Estimates from a network trained on simulations.

Calculations on Ta7Al7VNiRh16 in Pmm2 with ML-r²SCAN, quasi-harmonic to first order yield a r²SCAN orientation-averaged coefficient of linear thermal expansion at room temperature of 8 10⁻⁶/K.
With ML-r²SCAN, quasi-harmonic to first order, we obtain for YNi3B2 in P6/mmm a r²SCAN orientation-averaged coefficient of linear thermal expansion at room temperature of 10 10⁻⁶/K.
Calculations on Hf3Pd in I4/mmm with ML-r²SCAN yield an αV/3 at room temperature of 8 10⁻⁶/K.
With ML-r²SCAN, we obtain for RhY in Pm-3m an αV/3 at room temperature of 10 10⁻⁶/K.
With ML-r²SCAN, quasi-harmonic to first order, we obtain for Ti5As3 in Pnma a r²SCAN orientation-averaged coefficient of linear thermal expansion at room temperature of 10 10⁻⁶/K.
Calculations on Ge6PtY2 in Amm2 with ML-r²SCAN yield an αV/3 at room temperature of 12 10⁻⁶/K.
Calculations on AsGaLa2Pd4Zr in P-62m with ML-r²SCAN yield an αV/3 at room temperature of 12 10⁻⁶/K.
With ML-r²SCAN+rVV10, we obtain for LaAuZn in P63/mmc an αV/3 at room temperature of 13 10⁻⁶/K.
Calculations on Co2IrSi in Fm-3m with ML-r²SCAN, quasi-harmonic to first order yield a r²SCAN orientation-averaged coefficient of linear thermal expansion at room temperature of 9 10⁻⁶/K.
With ML-r²SCAN, we obtain for HfPo2 in Cmcm an αV/3 at room temperature of 15 10⁻⁶/K.
With ML-r²SCAN, quasi-harmonic to first order, we obtain for N7ThY5Zn2 in C2/m a r²SCAN orientation-averaged coefficient of linear thermal expansion at room temperature of 9 10⁻⁶/K.
With ML-r²SCAN, quasi-harmonic to first order, we obtain for Al8P6Te3 in P3m1 a r²SCAN orientation-averaged coefficient of linear thermal expansion at room temperature of 5 10⁻⁶/K.
With ML-r²SCAN, we obtain for Cr5Se4 in I4/m an αV/3 at room temperature of 17 10⁻⁶/K.
With ML-r²SCAN, quasi-harmonic to first order, we obtain for Nb2O7Sr2 in P2_1 a r²SCAN orientation-averaged coefficient of linear thermal expansion at room temperature of 11 10⁻⁶/K.
With ML-r²SCAN, quasi-harmonic to first order, we obtain for Li3MoO4 in P-1 a r²SCAN orientation-averaged coefficient of linear thermal expansion at room temperature of 22 10⁻⁶/K.
With ML-r²SCAN, quasi-harmonic to first order, we obtain for Cr3IrNi2Sb2Te4 in R-3m a r²SCAN orientation-averaged coefficient of linear thermal expansion at room temperature of 12 10⁻⁶/K.
Calculations on La3PtRh2 in P6_3/mmc with ML-r²SCAN, quasi-harmonic to first order yield a r²SCAN orientation-averaged coefficient of linear thermal expansion at room temperature of 10 10⁻⁶/K.
Calculations on In2SnO4 in Pnma with ML-r²SCAN yield an αV/3 at room temperature of 10 10⁻⁶/K.
Calculations on B4FeLa in Pbam with ML-r²SCAN yield an αV/3 at room temperature of 8 10⁻⁶/K.
Calculations on GdHfMgO6Rb3 in C2 with ML-r²SCAN yield an αV/3 at room temperature of 14 10⁻⁶/K.
With ML-r²SCAN, quasi-harmonic to first order, we obtain for Co4NbRh in P4/mmm a r²SCAN orientation-averaged coefficient of linear thermal expansion at room temperature of 9 10⁻⁶/K.
Calculations on GeTaY in I4/mmm with ML-r²SCAN yield an αV/3 at room temperature of 8 10⁻⁶/K.
Calculations on K2Hf6BiSb in Pm with ML-r²SCAN, quasi-harmonic to first order yield a r²SCAN orientation-averaged coefficient of linear thermal expansion at room temperature of 13 10⁻⁶/K.
Calculations on CdNa4O3 in I-4m2 with ML-r²SCAN, quasi-harmonic to first order yield a r²SCAN orientation-averaged coefficient of linear thermal expansion at room temperature of 21 10⁻⁶/K.